Output of a DFT surrogate

an ML model of a dielectric-dependent hybrid with spin–orbit coupling run on KNbO3–Y0.5Bi0.5ScO3 heterointerface, strained to SrHf0.5Sn0.5O3 (001) (remark: this method failed a lab check) finished: conduction band offset (Y0.5Bi0.5ScO3 relative to KNbO3) = 1.88 eV
an ML model of a dielectric-dependent hybrid with spin–orbit coupling run on SrTiO3–AgTaO3 heterointerface, strained to KTaO3 (001) (remark: this method failed a lab check) finished: conduction band offset (AgTaO3 relative to SrTiO3) = 0.15 eV